ML-r2SCAN gives monoclinic Pd$_5$Pt$_2$Cu$_5$ (C2/m) a bulk modulus of 187 GPa.

ML-r2SCAN gives monoclinic K$_4$Ge$_4$TaNb$_3$O$_{20}$ (P2$_1$) a bulk modulus of 73 GPa.

ML-r2SCAN predicts that monoclinic Co$_2$RhZn (P2$_1$/m) has a bulk modulus of 188 GPa.

ML-r2SCAN+U predicts that Bi7Ni4PO24 (P2/c) has a bulk modulus of 142 GPa.